Estimates from a network trained on simulations for known or invented materials (not simulated directly).

ML-r²SCAN predicts that the VHf (100) surface [No. 65] has a surface formation energy of 1.98 J/m².